Estimated by a model fitted to DFT

compound	space group	system	theory	result
wurtzite BeO	-	mobile interstitial Re [+2]	estimated HSE06	hopping barrier for long-range diffusion 2.24 eV
SiC	-	Au_Si bound to a nearest-neighbour Si vacancy carrying total charge -1, 4H	estimated HSE06	long-range migration barrier 4.59 eV
fluorite CaF2	-	-1 state of interstitial As	ML-predicted r2SCAN	migration barrier 0.72 eV
GaP	F-43m	Zr interstitial in charge state +2, zinc-blende	ML-predicted r2SCAN	hopping barrier for long-range diffusion 1.73 eV
Al2O3	R-3c	C migration by the vacancy mechanism, corundum, on O's site, paired with a vacancy of O, charge +2	estimated r2SCAN	migration barrier 2.58 eV
ZnSe	F-43m	interstitial Ti diffusion, zinc-blende, charge +4	ML-predicted r2SCAN	migration barrier 1.73 eV
InP	F-43m	aluminum hopping via vacancies, zinc-blende, on In's site, paired with a vacancy of In, charge -3	ML-estimated r2SCAN	kinetic barrier to long-range diffusion 2.2 eV
bixbyite Sc2O3	-	-2 state of the Hf_Sc-V_Sc pair	ML-estimated r2SCAN	activation energy for migration 3.29 eV
rutile GeO2	No. 136	interstitial vanadium diffusion, singly positive	ML-r²SCAN	migration barrier 0.85 eV
AlAs	-	interstitial Co atom with charge +3, zinc-blende	ML-predicted HSE06	rate-limiting migration barrier 1.23 eV
wurtzite GaN	-	interstitial Fe atom in the +3 charge state	ML-r2SCAN	activation energy for migration 1.51 eV
β-Ga2O3	-	Br_i^+3	surrogate HSE06	long-range migration barrier 0.69 eV